Task: estimate the ML-r2SCAN result for the (10-10) surface of K2SrPb2UO9 (P-3m1).
Answer: VBM depth below vacuum 6.0 eV